At the ML-r²SCAN with HSE06's shift level, arsenic-sulfur glass (14 at.% As and 86 at.% S) (remark: a learned potential made the glass; this method failed a lab check) shows a predicted Tauc band gap of 2.3 eV.
According to ML-r²SCAN with HSE06's shift, P-doped HfO2 glass (6 cation % P) (remark: a learned potential made the glass; this method failed a lab check) has a predicted Tauc band gap of 5.5 eV.
According to ML-r²SCAN with HSE06's shift, (Y0.97B0.03)2O3 glass (remark: a learned potential made the glass; this method failed a lab check) has a predicted Tauc band gap of 5.2 eV.
According to ML-r²SCAN with HSE06's shift, aluminum-germanium-selenium glass (41 at.% Al, 6 at.% Ge and 53 at.% Se) (remark: a learned potential made the glass; this method failed a lab check) has a predicted Tauc band gap of 2.3 eV.
At the ML-r²SCAN with HSE06's shift level, germanium-tellurium-selenium-sulfur glass (29 at.% Ge, 8 at.% Te, 59 at.% Se and 4 at.% S) (remark: a learned potential made the glass; this method failed a lab check) shows a predicted Tauc band gap of 1.5 eV.
At the ML-r²SCAN with HSE06's shift level, amorphous Al60Mg32Ti8 oxide (remark: a learned potential made the glass; this method failed a lab check) shows a predicted Tauc band gap of 4.5 eV.
At the ML-r²SCAN with HSE06's shift level, Ti21.2Nb10.4O68.4 glass (remark: a learned potential made the glass; this method failed a lab check) shows a predicted Tauc band gap of 4.0 eV.
According to ML-r²SCAN with HSE06's shift, germanium-antimony-sulfur glass (12 at.% Ge, 22 at.% Sb and 66 at.% S) (remark: a learned potential made the glass; this method failed a lab check) has a predicted Tauc band gap of 2.2 eV.
According to ML-r²SCAN with HSE06's shift, indium-magnesium-selenium glass (48 at.% In, 16 at.% Mg and 36 at.% Se) (remark: a learned potential made the glass; this method failed a lab check) has a predicted Tauc band gap of 0.8 eV.
At the ML-r²SCAN with HSE06's shift level, silver-tellurium-selenium glass (26 at.% Ag, 32 at.% Te and 42 at.% Se) (remark: a learned potential made the glass; this method failed a lab check) shows a predicted Tauc band gap of 0.5 eV.
According to ML-r²SCAN with HSE06's shift, Mg/Ti-doped SnO2 glass (16 cation % Mg and 6 cation % Ti) (remark: a learned potential made the glass; this method failed a lab check) has a predicted Tauc band gap of 2.7 eV.
At the ML-r²SCAN with HSE06's shift level, amorphous Zr41Y29Hf28Ti2 oxide (remark: a learned potential made the glass; this method failed a lab check) shows a predicted Tauc band gap of 5.0 eV.
According to ML-r²SCAN with HSE06's shift, zirconium-gallium-sulfur glass (62 at.% Zr, 24 at.% Ga and 14 at.% S) (remark: a learned potential made the glass; this method failed a lab check) has a predicted Tauc band gap of 2.8 eV.
According to ML-r²SCAN with HSE06's shift, Ti25.3Si5.1La2.4Hf1O66.3 glass (remark: a learned potential made the glass; this method failed a lab check) has a predicted Tauc band gap of 4.2 eV.
According to ML-r²SCAN with HSE06's shift, La31.2Si8.3Y4.4O28N28 glass (remark: a learned potential made the glass; this method failed a lab check) has a predicted Tauc band gap of 3.0 eV.
According to ML-r²SCAN with HSE06's shift, Li33.2P17.1O30.3N19.4 glass (remark: a learned potential made the glass; this method failed a lab check) has a predicted Tauc band gap of 5.5 eV.